A fitted model's guesses for real and hypothetical materials (not calculations):

When La12Nd3Y9Sc4Ga8 (Cmmm, orthorhombic) is calculated with ML-DFT-r2SCAN, the root-mean-square Fermi velocity is 1.96 ×10⁵ m/s.
When Ba2Ag3ZrGe4 (P-4m2, tetragonal) is calculated with ML-DFT-r2SCAN, the root-mean-square Fermi velocity is 4.18 ×10⁵ m/s.
When Ba2TaOS3 (Immm, orthorhombic) is calculated with ML-DFT-r2SCAN, the root-mean-square Fermi velocity is 5.41 ×10⁵ m/s.
We ran ML-DFT-r2SCAN on La7Y5Zn7Ge14Pt6 (Pnma, orthorhombic) and found that its root-mean-square Fermi velocity is 3.38 ×10⁵ m/s.